Approximate values from a learned model for materials that may not exist (not first-principles results).

- trigonal Te(10$\bar{1}$0) on orthorhombic Zr$_{3}$AlN(010): ML-r2SCAN+rVV10 (remark: this method failed a lab check) work of separation 3.4 J/m²
- hexagonal Ti$_{2}$AlC(0001) on cubic LaMg$_{2}$(100): ML-r2SCAN+rVV10 (remark: this method failed a lab check) work of separation 2.6 J/m²
- orthorhombic ZrGe$_{2}$(021) on antifluorite Na$_{2}$O(111), lattice match 2: ML-r2SCAN+rVV10 (remark: this method failed a lab check) work of separation 0.5 J/m²
- Fd-3m LiZn(100) on Pm-3m YPt3(111): ML-r2SCAN+rVV10 (remark: this method failed a lab check) work of separation 2.7 J/m²
- tetragonal AgInSe$_{2}$(110) on cubic MgAg(110): ML-r2SCAN+rVV10 (remark: this method failed a lab check) work of separation 1.3 J/m²
- rhombohedral Ga$_{2}$O$_{3}$(0001) on monazite-type LaVO$_{4}$(001): ML-r2SCAN+rVV10 (remark: this method failed a lab check) work of separation 1.1 J/m²
- orthorhombic P(010) on cubic TlBr(110): ML-r2SCAN+rVV10 (remark: this method failed a lab check) work of separation 0.3 J/m²
- Pnma PtSi(101) on I41/amd Sn(101): ML-r2SCAN+rVV10 (remark: this method failed a lab check) work of separation 1.9 J/m²
- hcp Lu(0001) on cubic ZrN(100): ML-r2SCAN+rVV10 (remark: this method failed a lab check) work of separation 2.6 J/m²
- rutile IrO$_{2}$(110) on tetragonal SnO(001): ML-r2SCAN+rVV10 (remark: this method failed a lab check) work of separation 1.8 J/m²
- Cmcm ZrSi2(010) on P4/mmm TiAl(110): ML-r2SCAN+rVV10 (remark: this method failed a lab check) work of separation 3.8 J/m²
- R-3m BaGeF6(10-10) on R-3m AgScO2(01-12): ML-r2SCAN+rVV10 (remark: this method failed a lab check) work of separation 0.5 J/m²
- trigonal La$_{2}$O$_{3}$(0001) on tetragonal HfO$_{2}$(100): ML-r2SCAN+rVV10 (remark: this method failed a lab check) work of separation 2.1 J/m²
- Cmcm Zr3AlN(010) on F-43m NbRuSb(110): ML-r2SCAN+rVV10 (remark: this method failed a lab check) work of separation 3.6 J/m²
- I4/mcm Hf2Ge(211) on P63/mmc Zr2N2S(0001): ML-r2SCAN+rVV10 (remark: this method failed a lab check) work of separation 2.5 J/m²
- face-centered cubic Ag(111) on tetragonal FePt(101): ML-r2SCAN+rVV10 (remark: this method failed a lab check) work of separation 2.8 J/m²
- orthorhombic Ru$_{2}$Si(100) on monoclinic LaTaO$_{4}$(001): ML-r2SCAN+rVV10 (remark: this method failed a lab check) work of separation 1.8 J/m²
- tetragonal ZnF$_{2}$(101) on orthorhombic Ta$_{3}$N$_{5}$(110): ML-r2SCAN+rVV10 (remark: this method failed a lab check) work of separation 1.3 J/m²
- F-43m SiGe(110) on Fm-3m Co(110): ML-r2SCAN+rVV10 (remark: this method failed a lab check) work of separation 3.8 J/m²
- Pm-3m TmIn3(110) on Cmce Ba2PdF6(111): ML-r2SCAN+rVV10 (remark: this method failed a lab check) work of separation 1.7 J/m²
- P-3m1 Pr2O3(0001) on I-42d CuGaSe2(103): ML-r2SCAN+rVV10 (remark: this method failed a lab check) work of separation 0.9 J/m²
- cubic PbSe(100) on hexagonal Ni$_{3}$N(10$\bar{1}$1): ML-r2SCAN+rVV10 (remark: this method failed a lab check) work of separation 2.2 J/m²
- trigonal Se(10$\bar{1}$0) on marcasite-type OsSb$_{2}$(101): ML-r2SCAN+rVV10 (remark: this method failed a lab check) work of separation 1.2 J/m²
- cubic Cu$_{3}$VS$_{4}$(110) on monoclinic AlGa$_{3}$N$_{4}$(010) [wurtzite (11-20)]: ML-r2SCAN+rVV10 (remark: this method failed a lab check) work of separation 1.0 J/m²